Estimates for ideal, clean interfaces

With surrogate r2SCAN+rVV10, we obtain for P63/mmc Ti(0001) on I-42d MgGeP2(100) (remark: this method failed a lab check: work of separation) a separation work of 3.37 J m⁻².

Calculations on a hexagonal lanthanum(0001)/monoclinic magnesium tungstate (010) stack with surrogate r2SCAN+rVV10 (remark: this method failed a lab check: work of separation) yield a separation work of 1.16 J m⁻².

With surrogate r2SCAN+rVV10, we obtain for a cubic cobalt(110)/cubic sodium telluride (111) stack (remark: this method failed a lab check: work of separation) a separation work of 0.87 J m⁻².

Calculations on a cubic germanium telluride (110)/tetragonal hafnium oxide (001) stack with surrogate r2SCAN+rVV10 yield a separation work of 0.36 J m⁻².

Calculations on I4/m Nb5Se4(100) on R-3m GaGeTe(0001) with surrogate r2SCAN+rVV10 (remark: this method failed a lab check: work of separation) yield a separation work of 0.19 J m⁻².

With surrogate r2SCAN+rVV10, we obtain for Pnma Ir3Si4(100) on P21/c Ba2Bi2O5(100) (remark: this method failed a lab check: work of separation) a separation work of 1.64 J m⁻².

Calculations on a hexagonal vanadium diboride (10-11)/orthorhombic BaCu2Se2(100) stack with surrogate r2SCAN+rVV10 (remark: this method failed a lab check: work of separation) yield a separation work of 1.72 J m⁻².

With surrogate r2SCAN+rVV10, we obtain for a cubic palladium(111)/tetragonal Mn2Au(110) stack a separation work of 3.93 J m⁻².

With surrogate r2SCAN+rVV10, we obtain for a cubic Mo3Ge(100)/orthorhombic Ta5B6(010) stack a separation work of 4.25 J m⁻².

With surrogate r2SCAN+rVV10, we obtain for a hexagonal erbium(10-11)/orthorhombic RbO(011) stack (remark: this method failed a lab check: work of separation) a separation work of 0.59 J m⁻².

With surrogate r2SCAN+rVV10, we obtain for a cubic lead selenide (100)/tetragonal barium calcium tungstate (110) stack a separation work of 1.05 J m⁻².

Calculations on a cubic PrPt2(110)/monoclinic gallium(III) selenide (010) stack with surrogate r2SCAN+rVV10 (remark: this method failed a lab check: work of separation) yield a separation work of 1.77 J m⁻².

With surrogate r2SCAN+rVV10, we obtain for aluminum(111) in contact with magnesium silicon nitride (100) (β-NaFeO2 structure) (remark: this method failed its lab check) an ideal work of separation (W_sep) of 1.87 J m⁻².

With surrogate r2SCAN+rVV10, we obtain for a hexagonal thallium(10-10)/cubic Ba3SnO(100) stack a separation work of 1.12 J m⁻².

Calculations on a cubic bismuth ruthenate (111)/monoclinic neodymium phosphate (001) stack with surrogate r2SCAN+rVV10 (remark: this method failed a lab check: work of separation) yield a separation work of 1.14 J m⁻².

Calculations on a tetragonal copper indium diselenide (110)/rhombohedral NaInSe2(01-12) stack with surrogate r2SCAN+rVV10 yield a separation work of 0.35 J m⁻².